Surrogate-model predictions

Q: What does ML-estimated HSE06 give for a nearest-neighbor pair of Pt at a Si site and an Al_Si substitution in 4H-SiC?
A: The binding energy (attraction positive) for Al_Si(-1) + Pt_Si(+1) → Al_Si–Pt_Si(0) is 0.5 eV.

Q: What does surrogate HSE06 give for Ba on Zr's site next to Sr on Zr's site in monoclinic ZrO2?
A: The binding energy (attraction positive) for Ba_Zr(0) + Sr_Zr(-2) → Ba_Zr–Sr_Zr(-2) is 0.93 eV.

Q: What does estimated HSE06 give for the Cd_Ga-Si_Ga pair in InGaZnO4 (P2/m) (an ordered alloy)?
A: The binding energy of the neutral pair is 2.93 eV.

Task: estimate the ML-predicted HSE06 result for a complex of C at an O site and S substituting for O in bixbyite In2O3.
Answer: binding energy for all-neutral constituents 0.86 eV

Task: estimate the ML-predicted HSE06 result for the Hf_In substitutional defect paired with As at a site normally held by P at nearest-neighbour distance in zinc-blende InP (F-43m).
Answer: binding energy (Fermi level at the valence band's top) 0 eV

Q: What does estimated HSE give for N on O's site next to interstitial vanadium (V, which isn't a vacancy) in α-quartz SiO2 (P3221)?
A: The binding energy (positive if they attract) (N_O(-1) + vanadium_i(0) → N_O–vanadium_i(-1)) is 0.61 eV.

Task: estimate the ML-HSE06 result for the nearest-neighbour pair of La at a site normally held by Ge and substitutional Ca on the Ge site in quartz-type GeO2.
Answer: binding energy of the complex formed via Ca_Ge(-1) + La_Ge(-1) → Ca_Ge–La_Ge(-2) 0.39 eV

Task: estimate the ML-estimated HSE06 result for a single Zn atom replacing Si and an extra Li atom between lattice sites on neighbouring sites in zinc-blende SiGe (F-43m) (an ordered alloy).
Answer: binding energy associated with Zn_Si(-2) + Li_i(+1) → Zn_Si–Li_i(-1) 0.89 eV

Q: What does ML-estimated HSE06 give for a complex of a Br_O substitution and a C_i interstitial in ferroelectric orthorhombic HfO2?
A: The binding energy with the Fermi level at the conduction band's bottom is 0.51 eV.

Task: estimate the ML-predicted HSE06 result for one Ni atom in an interstitial position as a nearest neighbour of Mn at an interstitial site in diamond cubic Si (Fd-3m).
Answer: pair binding energy at total charge 0 0.34 eV

Q: What does surrogate HSE06 give for a single Si atom replacing La and a single C atom replacing O on neighbouring sites in rhombohedral LaAlO3?
A: The binding energy (positive if they attract) (C_O(-1) + Si_La(+1) → C_O–Si_La(0)) is 1.45 eV.

Task: estimate the ML-HSE06 result for a single W atom replacing Hf and Ag at a site normally held by Zr on neighbouring sites in HfZrO4 (Pc) (an ordered alloy).
Answer: binding energy (positive if they attract) (Ag_Zr(0) + W_Hf(+2) → Ag_Zr–W_Hf(+2)) 0.36 eV

Task: estimate the ML-predicted HSE06 result for the Ti_Hf-W_Hf complex in hafnon, HfSiO4.
Answer: complex binding energy for total charge -3 -0.24 eV

Q: What does ML-predicted HSE06 give for Fe on Ti's site next to Sb on Ti's site in tetragonal SrTiO3?
A: The neutral-state association energy is 2.53 eV.

Task: estimate the estimated HSE06 result for the O vacancy paired with W occupying one Ga site at nearest-neighbour distance in beta-Ga2O3 (C2/m).
Answer: binding energy (positive if they attract) (Fermi level at the conduction band's bottom) 0.46 eV

Task: estimate the ML-estimated HSE06 result for a complex of Sb substituting for Zr and Y in place of one Zr atom in ZrSiO4 (I41/amd).
Answer: binding energy (positive if they attract) (Sb_Zr(+1) + Y_Zr(-1) → Sb_Zr–Y_Zr(0)) 0.32 eV

Q: What does surrogate HSE06 give for Lu on Si's site next to interstitial Fe in β-Si3N4?
A: The association energy for Lu_Si(-1) + Fe_i(+1) → Lu_Si–Fe_i(0) is 1.03 eV.

Q: What does ML-HSE06 give for the C_i-Cu_i complex in germanium?
A: The binding energy (attraction positive) for C_i(0) + Cu_i(+1) → C_i–Cu_i(+1) is 0.65 eV.

Q: What does surrogate HSE06 give for Ca at a site normally held by B with Zn occupying one B site as its nearest neighbour in BN (F-43m)?
A: The binding energy for Ca_B(0) + Zn_B(0) → Ca_B–Zn_B(0) is 0.91 eV.

Q: What does surrogate HSE06 give for the nearest-neighbour configuration of an interstitial Cl atom and Si at a site normally held by La in A-La2O3?
A: The pair binding energy at total charge -2 is 0.75 eV.

Q: What does surrogate HSE06 give for a nearest-neighbor pair of a Sr_Ti substitution and Si on the Ti site in rutile TiO2?
A: The complex binding energy for total charge 0 is 0.67 eV.

Q: What does ML-predicted HSE06 give for a complex of a F_S substitution and Ge substituting for Mo in 2H-MoS2 (P63/mmc)?
A: The complex binding energy with E_F at the valence band's top is 0.78 eV.

Task: estimate the surrogate HSE06 result for hafnium substituting for cadmium next to substitutional silicon on the tellurium sublattice in zinc-blende CdTe.
Answer: binding energy associated with Hf_Cd(+2) + Si_Te(0) → Hf_Cd–Si_Te(+2) 0.45 eV

Q: What does ML-estimated HSE06 give for interstitial Co in the first coordination shell of the Fe_i defect in α-Al2O3?
A: The reaction energy gain for Co_i(+2) + Fe_i(+2) → Co_i–Fe_i(+4) is -1.13 eV.

Task: estimate the ML-HSE06 result for S at a site normally held by O as a nearest neighbour of substitutional Sr on the Zn site in wurtzite ZnO.
Answer: energy lowering upon pairing, S_O(0) + Sr_Zn(0) → S_O–Sr_Zn(0) -0.29 eV

Q: What does ML-predicted HSE06 give for a single Sn atom replacing Ga with the Mn_Ga substitutional defect as its nearest neighbour in zinc-blende GaAs?
A: The binding energy (attraction positive) for Mn_Ga(-1) + Sn_Ga(+1) → Mn_Ga–Sn_Ga(0) is 0.32 eV.

Task: estimate the surrogate HSE06 result for the first-neighbour pair formed by one C atom in place of a host P atom and the Li_i defect in zinc-blende GaP.
Answer: energy released by the reaction C_P(-1) + Li_i(+1) → C_P–Li_i(0) 0.48 eV

Task: estimate the ML-HSE06 result for the Cd_Ga-Mn_i complex in wurtzite GaN (P63mc).
Answer: pair binding energy at total charge 0 0.95 eV

Q: What does surrogate HSE06 give for Ga substituting for C immediately neighbouring an interstitial F atom in diamond?
A: The binding energy for Ga_C(-1) + F_i(-1) → Ga_C–F_i(-2) is -1.14 eV.

Task: estimate the ML-predicted HSE06 result for Fe substituting for Al paired with the Mn_i defect at nearest-neighbour distance in wurtzite AlN.
Answer: binding energy (positive if they attract) (Fe_Al(0) + Mn_i(+1) → Fe_Al–Mn_i(+1)) 1.01 eV

Task: estimate the estimated HSE06 result for a nearest-neighbor pair of interstitial Cu and an extra, interstitial C atom in bixbyite Sc2O3.
Answer: binding energy of the pair in charge state 0 1.12 eV

Q: What does ML-estimated HSE06 give for a single Ni interstitial next to one Ta atom in place of a host Sn atom in cassiterite (SnO2)?
A: The binding energy of the complex formed via Ta_Sn(+1) + Ni_i(+2) → Ta_Sn–Ni_i(+3) is -0.68 eV.